Estimates, from a fitted model

For each compound: ML-estimated energy gap [electron volts]; ML-estimated formation enthalpy per atom [eV per atom]; ML-estimated volume modulus [GPa]; ML-estimated mean atomic volume [Å³ per atom]
EuHfS3, 1.2 -2.1 73 22.4
SrAlSnH, 0.54 -0.49 40 22.6
Na2BiCl5O15, 4.9 -0.45 21 14.97
Cd2GaCuS4, 2.1 -0.74 71 21.7
RbPbCS3F, 2.7 -1.0 21 23.8
In0.99Hg0.01Br (Cmcm), 2.1 -0.72 18 32.7
Pb0.9978Sr0.0022S, 0.40 -0.51 54 26.2
Sc2Se2O, 1.5 -2.5 90 18.71